Properties predicted by machine learning (not first-principles results):

Task: estimate the ML-r2SCAN meta-GGA result for tetragonal CaCdMg$_6$O$_8$ [P4/m] (T/K = 300).
Answer: lattice thermal conductivity κ$_{pure}$ of isotopically pure material 10 W m⁻¹ K⁻¹

Task: estimate the ML-r2SCAN+rVV10 result for rhombohedral KNdS$_2$ [R-3m] (T/K = 300).
Answer: lattice thermal conductivity κ$_{pure}$ of isotopically pure material 5 W m⁻¹ K⁻¹

Task: estimate the ML-r2SCAN+rVV10 result for triclinic Ag$_7$NbS$_6$ [P1].
Answer: average lattice thermal conductivity κ$_L$ at 300 K without isotope scattering (Boltzmann transport equation, r2SCAN) 0.30 W m⁻¹ K⁻¹

Q: What does ML-r2SCAN+U give for Zn2Pd3O8 [P63mc] (at 300 K)?
A: The lattice thermal conductivity κ$_{pure}$ of isotopically pure material is 14 W m⁻¹ K⁻¹.

Task: estimate the ML-r2SCAN+rVV10 result for orthorhombic Ca$_4$SiTe$_2$ [Pnma] (T/K = 300).
Answer: lattice thermal conductivity κ$_{pure}$ of isotopically pure material 1.5 W m⁻¹ K⁻¹

Task: estimate the ML-r2SCAN+rVV10 result for orthorhombic ordered RaTe$_{0.75}$Se$_{0.25}$ [Pmmm] (T/K = 300).
Answer: lattice thermal conductivity κ$_{pure}$ of isotopically pure material 3 W m⁻¹ K⁻¹

Q: What does ML-r2SCAN meta-GGA give for triclinic F$_6$MgPt [P-1] (temperature: 300)?
A: The average lattice thermal conductivity κ$_L$ at 300 K without isotope scattering (Boltzmann transport equation, r2SCAN) is 7 W m⁻¹ K⁻¹.

Task: estimate the ML-r2SCAN+U result for monoclinic Ni$_2$O$_{14}$TaV$_3$ [P2$_1$] (T/K = 300).
Answer: lattice thermal conductivity κ$_{pure}$ of isotopically pure material 2.7 W m⁻¹ K⁻¹

Task: estimate the ML-r2SCAN meta-GGA result for monoclinic ordered Mg$_{0.5}$Hg$_{0.5}$S [P2$_1$/m].
Answer: average lattice thermal conductivity κ$_L$ at 300 K without isotope scattering (Boltzmann transport equation, r2SCAN) 2.0 W m⁻¹ K⁻¹

Task: estimate the ML-r2SCAN meta-GGA result for Gd2Mo3WO15 [I-42d] (at 300 K).
Answer: lattice thermal conductivity κ$_{pure}$ of isotopically pure material 1.2 W m⁻¹ K⁻¹

Task: estimate the ML-r2SCAN meta-GGA result for orthorhombic BaCu$_2$S$_4$Sn [I222].
Answer: average lattice thermal conductivity κ$_L$ at 300 K without isotope scattering (Boltzmann transport equation, r2SCAN) 1.3 W m⁻¹ K⁻¹

Task: estimate the ML-r2SCAN meta-GGA result for rhombohedral Mg$_2$N$_2$Zn [R-3m] (T/K = 300).
Answer: lattice thermal conductivity κ$_{pure}$ of isotopically pure material 18 W m⁻¹ K⁻¹

Task: estimate the ML-r2SCAN+U result for FeGaSnO6 [P-31c] (at 300 K).
Answer: lattice thermal conductivity κ$_{pure}$ of isotopically pure material 10 W m⁻¹ K⁻¹

Task: estimate the ML-r2SCAN meta-GGA result for monoclinic BeO$_8$Si$_2$Zn$_3$ [Cc] (T/K = 300).
Answer: lattice thermal conductivity κ$_{pure}$ of isotopically pure material 11 W m⁻¹ K⁻¹

Task: estimate the ML-r2SCAN meta-GGA result for tetragonal Co$_3$In$_2$O$_{12}$W [P4$_2$/mnm].
Answer: average lattice thermal conductivity κ$_L$ at 300 K without isotope scattering (Boltzmann transport equation, r2SCAN) 11 W m⁻¹ K⁻¹

Q: What does ML-r2SCAN meta-GGA give for NaBi [P21/c]?
A: The average lattice thermal conductivity κ$_L$ at 300 K without isotope scattering (Boltzmann transport equation, r2SCAN) is 0.6 W m⁻¹ K⁻¹.